compound & symmetry & case & theory & result \\
\hline
Co4SrIn(111) surface & Pmmm, No. 47 & - & an ML model of the study of adsorption in HSE06 (starting from r2SCAN's structures) & adsorption energy of O by HSE06 -0.93 eV \\
AlFe2B2(010) surface & Pbam, No. 55 & - & an ML model of the study of adsorption in HSE06+D4 (starting from r2SCAN's structures) & adsorption energy of HCOO by HSE06+D4 -2.89 eV \\
Sr2V2ZnCo2O10 & P21 & (11-2) surface & an ML model of the study of adsorption in HSE06 (starting from r2SCAN's structures) & adsorption energy of H2O by HSE06 -0.94 eV \\
InMgCaBa(311) surface & F-43m, No. 216 & - & ML-RPBE & adsorption energy of N by RPBE -0.76 eV \\
Ga3Pt12V(102) surface & P4/mmm, No. 123 & - & ML-RPBE & adsorption energy of H by RPBE -0.44 eV \\
MgCd4Te5 & I-4m2 & (1110) surface & an ML model of the study of adsorption in HSE06 (starting from r2SCAN's structures) & adsorption energy of H by HSE06 1.64 eV \\
PbOsEr2(001) surface & P4/mmm, No. 123 & - & ML-RPBE & adsorption energy of N by RPBE -1.49 eV \\
LiPtZr2N(0001) surface & R-3m, No. 166 & - & ML-BEEF-vdW, on RPBE's structures & adsorption energy of H by BEEF-vdW -0.42 eV \\
Cd2Sr2P3(001) surface & C2/m, No. 12 & - & ML-RPBE & adsorption energy of OH by RPBE -0.62 eV \\
In3RhB4O12(1-21) surface & P-1, No. 2 & - & an ML model of the study of adsorption in HSE06+D4 (starting from r2SCAN's structures) & adsorption energy of O by HSE06+D4 2.20 eV \\
SnBi2CaO8(111) surface & Cmmm, No. 65 & - & an ML model of the study of adsorption in HSE06+D4 (starting from r2SCAN's structures) & adsorption energy of H2O by HSE06+D4 -1.29 eV \\
InYb2(001) surface & Pnma, No. 62 & - & ML-RPBE & adsorption energy of CH3 by RPBE 0.32 eV \\
Sn7GaVTi3(001) surface & Imm2, No. 44 & - & ML-BEEF-vdW, on RPBE's structures & adsorption energy of H by BEEF-vdW 0.09 eV \\
MnMo2W2(001) surface & Cmme, No. 67 & - & ML-RPBE & adsorption energy of H by RPBE -0.66 eV \\
AlNi6Zr(112) surface & P4/mmm, No. 123 & - & ML-RPBE & adsorption energy of O by RPBE -0.69 eV \\
HfCr3N2 & P-3m1 & (0001) surface & ML-DFT (r2SCAN) & adsorption energy of H by r2SCAN -1.09 eV \\
CdAu2Se4(100) surface & I-42m, No. 121 & - & ML-DFT (r2SCAN) & adsorption energy of OOH by r2SCAN 4.39 eV \\
Zr5BaN7(001) surface & Cmcm, No. 63 & - & an ML model of the study of adsorption in HSE06 (starting from r2SCAN+rVV10's structures) & adsorption energy of S by HSE06 -1.80 eV \\
Zr4NbN3 & I4/mcm & (100) surface & an ML model of the study of adsorption in HSE06 (starting from r2SCAN's structures) & adsorption energy of CO by HSE06 -3.42 eV \\
KCaAsO4(010) surface & Cmcm, No. 63 & - & ML-RPBE & adsorption energy of OOH by RPBE 4.54 eV \\
V3OHf3(210) surface & I-4, No. 82 & - & ML-RPBE & adsorption energy of O by RPBE -3.18 eV \\
Ce2Cu2C3 & C2/m & (001) surface & ML-RPBE & adsorption energy of O by RPBE -1.47 eV \\
AlInSe3S2(010) surface & Cc, No. 9 & - & ML-RPBE & adsorption energy of N by RPBE 1.51 eV \\
RhIn & C2/m & (100) surface & ML-DFT (r2SCAN) & adsorption energy of S by r2SCAN -1.20 eV \\
Cu10Au3Se7 & P4mm & (001) surface & ML-DFT (r2SCAN) & adsorption energy of H by r2SCAN 0.37 eV \\
Pt4Ga3Y2Sm(331) surface & Fm-3m, No. 225 & - & ML-RPBE & adsorption energy of H by RPBE -0.47 eV \\
Ga6NiSr(113) surface & P4/mmm, No. 123 & - & ML-RPBE & adsorption energy of CO by RPBE -1.00 eV \\
RbSc3Po5 & C2/m & (100) surface & an ML model of the study of adsorption in HSE06 (starting from r2SCAN+rVV10's structures) & adsorption energy of CO by HSE06 -0.44 eV \\
Fe12Rh2Ac5(11-2) surface & C2/m, No. 12 & - & ML-DFT (r2SCAN) & adsorption energy of NH3 by r2SCAN -0.82 eV \\
Be2GaSi2AgO8(10-14) surface & R3m, No. 160 & - & ML-RPBE & adsorption energy of H by RPBE 0.03 eV \\
Zr2Nb2C3 & C2/m & (110) surface & an ML model of the study of adsorption in HSE06+D4 (starting from r2SCAN's structures) & adsorption energy of NH3 by HSE06+D4 -1.50 eV \\
Pr3ScTa6Ge4C8 & Pmm2 & (110) surface & an ML model of the study of adsorption in HSE06+D4 (starting from r2SCAN's structures) & adsorption energy of O by HSE06+D4 -2.05 eV \\